Surrogate-model predictions

crystal, system, theory, association energy (> 0 is attractive) for (Mn_{Hf}-Cu_{i})′ from Mn_{Hf}′′ + Cu_{i}^• [eV]
m-hafnium oxide, hafnium-site manganese complexed with copper in an interstitial position, ML-predicted HSE06 hybrid DFT, 1.3